Estimated by a model fitted to DFT

formula & symmetry & case & method & remark & result \\
\hline
alpha-quartz SiO2 & P3221 & P on Si's site next to interstitial K & ML-estimated hybrid DFT (HSE06) & - & binding energy of the complex (positive = bound) for $\mathrm{P_{Si}}$[1+] + $\mathrm{K_{i}}$[1+] → ($\mathrm{P_{Si}}$-$\mathrm{K_{i}}$)[2+] -1.16 eV \\
cubic Sc2O3 & Ia-3 & Ba on Sc's site next to interstitial Li & surrogate hybrid DFT (HSE06) & shallow levels aren't counted & trap depth E$_c$ − E$_t$ (2+/1+) 5.03 eV \\
germanium & - & Te-Ni pair ($\mathrm{Te_{Ge}}$–$\mathrm{Ni_{i}}$) & ML-predicted hybrid DFT (HSE06) & shallow levels aren't counted & trap level E$_t$ − E$_v$ (2+/1+) 0.68 eV \\
cuprite (cuprous oxide) & - & Al-H pair ($\mathrm{Al_{Cu}}$–$\mathrm{H_{i}}$) & ML-estimated hybrid DFT (HSE06) & - & binding energy of the complex (positive = bound) for $\mathrm{Al_{Cu}}$[2+] + $\mathrm{H_{i}}$[0] → ($\mathrm{Al_{Cu}}$-$\mathrm{H_{i}}$)[2+] -0.1 eV \\
InGaZnO4 & P2/m & Al on Zn's site next to interstitial Li, an ordered alloy & ML-predicted hybrid DFT (HSE06) & - & binding energy of the complex (positive = bound) for E$_F$ at midgap -0.42 eV \\
theta-alumina & - & In-Zn pair ($\mathrm{In_{Al}}$–$\mathrm{Zn_{Al}}$) & ML-predicted hybrid DFT (HSE06) & - & binding energy of the complex (positive = bound) for $\mathrm{In_{Al}}$[0] + $\mathrm{Zn_{Al}}$[1-] → ($\mathrm{In_{Al}}$-$\mathrm{Zn_{Al}}$)[1-] 0.02 eV \\
monoclinic zirconia & - & C-Mg pair ($\mathrm{C_{Zr}}$–$\mathrm{Mg_{Zr}}$) & estimated hybrid DFT (HSE06) & - & binding energy of the complex (positive = bound) for neutral defects 1.3 eV \\
monoclinic hafnium oxide & P2$_1$/c & Al-K pair ($\mathrm{Al_{Hf}}$–$\mathrm{K_{Hf}}$) & surrogate hybrid DFT (HSE06) & - & binding energy of the complex (positive = bound) for E$_F$ at the CBM 0.35 eV \\
gallium nitride & - & Mo-vacancy pair ($\mathrm{Mo_{Ga}}$–$\mathrm{V_{N}}$) & estimated hybrid DFT (HSE06) & shallow levels aren't counted & trap level E$_t$ − E$_v$ (2+/1+) 1.66 eV \\
ordered Hf$_{0.5}$Zr$_{0.5}$O$_2$ & Pc & Al-Si pair ($\mathrm{Al_{Zr}}$–$\mathrm{Si_{O}}$), ordered alloy & surrogate hybrid DFT (HSE06) & shallow levels aren't counted & trap level E$_t$ − E$_v$ (5+/3+) 2.45 eV \\
4H-silicon carbide & - & Na-F pair ($\mathrm{Na_{C}}$–$\mathrm{F_{i}}$) & ML-hybrid DFT (HSE06) & - & binding energy of the complex (positive = bound) for $\mathrm{Na_{C}}$[0] + $\mathrm{F_{i}}$[1-] → ($\mathrm{Na_{C}}$-$\mathrm{F_{i}}$)[1-] 1.76 eV \\
tetragonal SrTiO3 & I4/mcm & Te on O's site next to interstitial Cr & ML-hybrid DFT (HSE06) & - & binding energy of the complex (positive = bound) for $\mathrm{Te_{O}}$[0] + $\mathrm{Cr_{i}}$[0] → ($\mathrm{Te_{O}}$-$\mathrm{Cr_{i}}$)[0] 0.27 eV \\
cubic indium oxide & - & S-Cu pair ($\mathrm{S_{O}}$–$\mathrm{Cu_{i}}$) & surrogate hybrid DFT (HSE06) & - & binding energy of the complex (positive = bound) for $\mathrm{S_{O}}$[4+] + $\mathrm{Cu_{i}}$[3+] → ($\mathrm{S_{O}}$-$\mathrm{Cu_{i}}$)[7+] -2.37 eV \\
zinc-blende ZnS & F$\bar{4}$3m & N-S pair ($\mathrm{N_{S}}$–$\mathrm{S_{i}}$) & ML-hybrid DFT (HSE06) & shallow levels aren't counted & acceptor ionization energy (0/1-) 1.24 eV \\
magnesium oxide & - & Cl-Ni pair ($\mathrm{Cl_{i}}$–$\mathrm{Ni_{i}}$) & ML-estimated hybrid DFT (HSE06) & shallow levels aren't counted & trap level E$_t$ − E$_v$ (1+/0) 3.99 eV \\
gallium arsenide & - & Cu-N pair ($\mathrm{Cu_{Ga}}$–$\mathrm{N_{i}}$) & ML-hybrid DFT (HSE06) & - & binding energy of the complex (positive = bound) for E$_F$ at the CBM -0.34 eV \\
Pt & Fm-3m & Re migration by the vacancy mechanism, fcc, on Pt's site, paired with a vacancy of Pt & estimated DFT (r2SCAN) & - & migration barrier 1.74 eV \\
anatase (titanium dioxide) & - & Nb-C pair ($\mathrm{Nb_{Ti}}$–$\mathrm{C_{i}}$) & ML-predicted hybrid DFT (HSE06) & - & binding energy of the complex (positive = bound) for $\mathrm{Nb_{Ti}}$[1+] + $\mathrm{C_{i}}$[1+] → ($\mathrm{Nb_{Ti}}$-$\mathrm{C_{i}}$)[2+] -0.03 eV \\
2H-molybdenum disulfide & P6$_3$/mmc & Ga-Ta pair ($\mathrm{Ga_{S}}$–$\mathrm{Ta_{Mo}}$) & ML-predicted hybrid DFT (HSE06) & shallow levels aren't counted & acceptor ionization energy (0/1-) 0.84 eV \\
wurtzite AlN & P63mc & Ga on Al's site next to Si on N's site & ML-estimated hybrid DFT (HSE06) & - & binding energy of the complex (positive = bound) for $\mathrm{Ga_{Al}}$[0] + $\mathrm{Si_{N}}$[1+] → ($\mathrm{Ga_{Al}}$-$\mathrm{Si_{N}}$)[1+] 0.3 eV \\
beta-Si3N4 & P63/m & Br on N's site next to interstitial K & surrogate hybrid DFT (HSE06) & - & binding energy of the complex (positive = bound) for $\mathrm{Br_{N}}$[0] + $\mathrm{K_{i}}$[1+] → ($\mathrm{Br_{N}}$-$\mathrm{K_{i}}$)[1+] 0.47 eV \\
zinc selenide & - & Ga-Fe pair ($\mathrm{Ga_{Zn}}$–$\mathrm{Fe_{i}}$) & surrogate hybrid DFT (HSE06) & shallow levels aren't counted & trap level E$_t$ − E$_v$ (1+/1-) 2.34 eV \\
zircon-type hafnium silicate & - & Al-Sn pair ($\mathrm{Al_{Si}}$–$\mathrm{Sn_{Hf}}$) & ML-predicted hybrid DFT (HSE06) & - & binding energy of the complex (positive = bound) for $\mathrm{Al_{Si}}$[1+] + $\mathrm{Sn_{Hf}}$[0] → ($\mathrm{Al_{Si}}$-$\mathrm{Sn_{Hf}}$)[1+] 0.21 eV \\
β-gallium oxide & C2/m & Ni-Si pair ($\mathrm{Ni_{Ga}}$–$\mathrm{Si_{O}}$) & surrogate hybrid DFT (HSE06) & - & binding energy of the complex (positive = bound) for $\mathrm{Ni_{Ga}}$[1-] + $\mathrm{Si_{O}}$[4+] → ($\mathrm{Ni_{Ga}}$-$\mathrm{Si_{O}}$)[3+] 2.63 eV \\
hexagonal boron nitride & - & $\mathrm{Cr_{i}}$ diffusion, q = 0 & ML-estimated DFT (r2SCAN) & - & migration barrier 0.18 eV \\
CuAu-type In$_{0.5}$Ga$_{0.5}$As & - & Ca-Cu pair ($\mathrm{Ca_{In}}$–$\mathrm{Cu_{In}}$), ordered alloy & surrogate hybrid DFT (HSE06) & shallow levels aren't counted & trap depth E$_c$ − E$_t$ (0/1-) 0.57 eV \\
A-type lanthanum oxide & - & Ga-Zr pair ($\mathrm{Ga_{La}}$–$\mathrm{Zr_{La}}$) & ML-estimated hybrid DFT (HSE06) & - & binding energy of the complex (positive = bound) for neutral defects 0.38 eV \\
indium phosphide & - & $\mathrm{Ni_{i}}$ diffusion, q = 0 & ML-estimated DFT (r2SCAN) & - & migration barrier 0.69 eV \\
C-type yttrium oxide & - & Sr-K pair ($\mathrm{Sr_{Y}}$–$\mathrm{K_{i}}$) & ML-hybrid DFT (HSE06) & - & binding energy of the complex (positive = bound) for $\mathrm{Sr_{Y}}$[0] + $\mathrm{K_{i}}$[1+] → ($\mathrm{Sr_{Y}}$-$\mathrm{K_{i}}$)[1+] 0.2 eV \\
alpha-SnO & P4/nmm & B on Sn's site next to interstitial Cl & surrogate hybrid DFT (HSE06) & shallow levels aren't counted & trap level E$_t$ − E$_v$ (1+/0) 0.12 eV \\
silicon & - & diffusion of Si-site Li via Si vacancies, q = 0 & ML-predicted hybrid DFT (HSE06) & - & migration barrier 1.57 eV \\
C54 titanium disilicide & - & diffusion of Si-site Zr via Si vacancies & ML-DFT (r2SCAN) & - & migration barrier 1.74 eV \\